Surrogate-model predictions

- cubic AgBr(100) on a tetragonal CuAlSe₂(110) substrate: estimated r²SCAN+rVV10 work of separation 0.57 J/m2
- rhombohedral MgTiO₃(011̄2) on an orthorhombic MgSiN₂(010) substrate: estimated r²SCAN+rVV10 work of separation 3.39 J/m2
- Pmmn Ag3Sn(100) on Pnma SrY2O4(100): estimated r²SCAN+rVV10 (remark: this method failed a lab check: work of separation) work of separation 0.73 J/m2
- hexagonal Zn(0001) on a cubic LiCl(100) substrate: estimated r²SCAN+rVV10 (remark: this method failed a lab check: work of separation) work of separation 0.33 J/m2
- bcc Mo(110) on a tetragonal TiH₂(112) substrate: estimated r²SCAN+rVV10 work of separation 3.18 J/m2
- P21 Te2O5(100) on Imm2 SrSi6N8(010): estimated r²SCAN+rVV10 work of separation 3.42 J/m2
- I4/mmm TaNi2(001) on I41md NbAs(101): estimated r²SCAN+rVV10 work of separation 3.61 J/m2
- rhombohedral HgIn(112̄0) on a hexagonal Tm(0001) substrate: estimated r²SCAN+rVV10 work of separation 2.56 J/m2
- fcc Cu(111) on a hexagonal ZrNi₃(101̄1) substrate: estimated r²SCAN+rVV10 work of separation 3.73 J/m2
- cubic RuAl(110) on a P-AuBr(001) substrate: estimated r²SCAN+rVV10 (remark: this method failed a lab check: work of separation) work of separation 0.79 J/m2
- Fe(110)/B-terminated HfB₂(0001) interface: estimated r²SCAN+rVV10 (remark: this method has passed no lab check, and failed one on pairs that react) work of separation 5.1 J/m2
- tetragonal KInTe₂(211) on a post-perovskite CaPtO₃(011) substrate: estimated r²SCAN+rVV10 work of separation 1.14 J/m2
- tetragonal PdS(001) on a cubic HfPdSn(100) substrate: estimated r²SCAN+rVV10 work of separation 2.74 J/m2
- cubic Mo₃Ge(100) on a delafossite CuCrO₂(11̄02) substrate: estimated r²SCAN+rVV10 (remark: this method failed a lab check: work of separation) work of separation 1.9 J/m2
- monoclinic Nb₂O₅(100) on a trigonal SrMg₂Bi₂(0001) substrate: estimated r²SCAN+rVV10 work of separation 0.86 J/m2
- Pm-3m TmMg(100) on Fd-3m Si(110): estimated r²SCAN+rVV10 (remark: this method failed a lab check: work of separation) work of separation 3.23 J/m2
- Al(001)/SrHfO₃(001) interface: estimated r²SCAN+rVV10 (remark: this method failed a lab check: a work of adhesion's change between two substrates) work of separation 1.35 J/m2
- orthorhombic Cu₃Sn(001) on a grossite CaAl₄O₇(100) substrate: estimated r²SCAN+rVV10 (remark: this method failed a lab check: work of separation) work of separation 0.74 J/m2
- tetragonal PaAs₂(001) on a cubic InP(110) substrate: estimated r²SCAN+rVV10 (remark: this method failed a lab check: work of separation) work of separation 1.1 J/m2
- kesterite Cu₂ZnSnS₄(001) on an orthorhombic ZnGeN₂(010) substrate: estimated r²SCAN+rVV10 work of separation 1.41 J/m2
- tetragonal Ir₃Si(101) on a cubic LaAlO₃(110) substrate: estimated r²SCAN+rVV10 (remark: this method failed a lab check: work of separation) work of separation 1.56 J/m2
- hexagonal Tc(0001) on an ε-Cu₁₅Si₄(110) substrate: estimated r²SCAN+rVV10 work of separation 3.83 J/m2
- orthorhombic Cu₂GeTe₃(010) on an orthorhombic BaAg₂(011) substrate: estimated r²SCAN+rVV10 work of separation 1.35 J/m2
- tetragonal MnIr(110) on an AlB2-type YbSi₂(101̄1) substrate: estimated r²SCAN+rVV10 work of separation 3.79 J/m2